Rough figures, taken from calculations and perturbed at random.

Question: For Ho0.7Tb0.3O1.5/GaN (remark: a learned potential made the glass; 4f levels left out), what is the valence band offset (VBO, barrier for holes) in approximate r2SCAN with hybrid band edges? Answer: about 0.98 eV.
Question: For Fm-3m Al(110) on F-43m ZnS(110) (remark: this method failed a lab check: a barrier's change between two metals on one substrate), what is the p-type Schottky barrier in approximate r2SCAN+rVV10 with HSE06 band edges? Answer: about 2.47 eV.
According to approximate r2SCAN with hybrid band edges, the valence band offset (VBO, barrier for holes) for amorphous Be2Y2O5 on GaN (remark: a learned potential made the glass) equals 1.22 eV.
Approximate r2SCAN with HSE06 band edges puts the p-type Schottky barrier for the CoSi/Si (111) metal-semiconductor junction, with Zn segregation (remark: this method failed its lab check) at 0.12 eV.
